Machine-learning estimates, not calculations

{"formula": "β-Si3N4", "case": "Na_i–O_N", "xc": "estimated HSE", "remark": "shallow levels aren't counted", "transition level (2+/0) above Ev [eV]": 2.8}
{"formula": "sinoite (Si2N2O)", "case": "K_Si–Ge_Si", "xc": "surrogate HSE", "remark": "shallow levels aren't counted", "donor level (+/0) above Ev [eV]": 1.23}
{"formula": "InGaZnO4", "sg": "P2/m, monoclinic", "case": "Te_O–Ge_Zn, an ordered alloy", "xc": "ML-HSE", "remark": "shallow levels aren't counted", "transition level (4+/2+) above Ev [eV]": 0.46}
{"formula": "cubic Y2O3", "sg": "Ia-3, cubic", "case": "K_i–Fe_i", "xc": "ML-HSE", "remark": "shallow levels aren't counted", "triple donor level (3+/2+) above Ev [eV]": 1.88}
{"formula": "4H-SiC", "case": "F_i–Bi_C", "xc": "estimated HSE", "remark": "shallow levels aren't counted", "transition level (0/2−) above Ev [eV]": 3.04}
{"formula": "sapphire (Al2O3)", "case": "W_Al–Li_Al", "xc": "surrogate HSE", "remark": "shallow levels aren't counted", "donor level (+/0) above Ev [eV]": 3.41}
{"formula": "cubic ZnS", "case": "B on Zn's site next to interstitial Cl", "xc": "estimated HSE", "remark": "shallow levels aren't counted", "double donor level (2+/+) above Ev [eV]": 0.59}
{"formula": "zinc-blende GaAs", "sg": "F-43m", "case": "I on As's site next to a vacancy of As", "xc": "ML-estimated HSE", "remark": "shallow levels aren't counted", "transition level (3+/+) above Ev [eV]": 0.2}
{"formula": "sphalerite ZnSe", "case": "Se_Zn–C_Se", "xc": "surrogate HSE", "remark": "shallow levels aren't counted", "acceptor ionization energy (0/−) [eV]": 0.84}
{"formula": "molybdenite (MoS2)", "sg": "P6_3/mmc, hexagonal", "case": "V_Mo–N_S", "xc": "ML-HSE", "remark": "shallow levels aren't counted", "triple acceptor level (2−/3−) above Ev [eV]": 1.27}
{"formula": "c-BN", "case": "W_B–Se_N", "xc": "estimated HSE", "remark": "shallow levels aren't counted", "transition level (4+/3+) above Ev [eV]": 0.86}
{"formula": "wurtzite BeO", "case": "O_Be–Ga_O", "xc": "ML-HSE", "remark": "shallow levels aren't counted", "double acceptor level (−/2−) above Ev [eV]": 6.02}
{"formula": "polar orthorhombic HfO2", "sg": "Pca2_1, orthorhombic", "case": "W_Hf–Nb_Hf", "xc": "ML-predicted HSE", "remark": "shallow levels aren't counted", "double donor level (2+/+) above Ev [eV]": 3.34}
{"formula": "wurtzite GaN", "case": "Ga_i–F_N", "xc": "ML-predicted HSE", "remark": "shallow levels aren't counted", "acceptor ionization energy (0/−) [eV]": 3.1}
{"formula": "zinc-blende Si0.5Ge0.5", "case": "V_Ge–I_Ge, an ordered alloy", "xc": "ML-estimated HSE", "remark": "shallow levels aren't counted", "donor level (+/0) above Ev [eV]": 0.55}
{"formula": "cuprite (Cu2O)", "case": "H_i–Ba_Cu", "xc": "ML-estimated HSE", "remark": "shallow levels aren't counted", "donor level (+/0) above Ev [eV]": 0.82}